Crystal  Theory  Result
LaYO₃ (100) [Pnma] on a Bi₂MoO₆ (110) [Pca2₁] substrate  ML-r2SCAN+rVV10 with HSE06 band edges  valence band discontinuity ΔEv (positive if higher in LaYO₃) 0.1 eV
Na₂Se (111) [Fm3̄m] on a Ba₂ZnN₂ (110) [I4/mmm] substrate  ML-r2SCAN+rVV10 with HSE06 band edges  valence band discontinuity ΔEv (positive if higher in Na₂Se) -1.2 eV
HfS₂ (0001) [P3̄m1] on a Ca₂SnO₄ (010) [Pbam] substrate, coincidence cell 2  ML-r2SCAN+rVV10 with HSE06 band edges  valence band discontinuity ΔEv (positive if higher in HfS₂) 0.3 eV
Ba₂SnO₄ (001) [I4/mmm] on an In₂Se₃ (101̄0) [P6₁] substrate  ML-r2SCAN+rVV10 with HSE06 band edges  valence band discontinuity ΔEv (positive if higher in Ba₂SnO₄) -0.9 eV
F-43m LiZnP(110) on Fm-3m PbTe(111)  ML-r2SCAN+rVV10 with HSE06 band edges  valence band discontinuity ΔEv (positive if higher in LiZnP) 0.1 eV
SrMoO₄ (001) [I4₁/a] on a FeAs₂ (010) [Pnnm] substrate  ML-r2SCAN+rVV10 with HSE06 band edges  valence band discontinuity ΔEv (positive if higher in SrMoO₄) -3.1 eV
CaZrO₃ (010) [Pnma] on a TiCoSb (100) [F4̄3m] substrate, coincidence cell 2  ML-r2SCAN+rVV10 with HSE06 band edges  valence band discontinuity ΔEv (positive if higher in CaZrO₃) -2.9 eV
MoS₂ (0001) [R3m] on a Ca₂SnO₄ (010) [Pbam] substrate  ML-r2SCAN+rVV10 with HSE06 band edges  valence band discontinuity ΔEv (positive if higher in MoS₂) 1.0 eV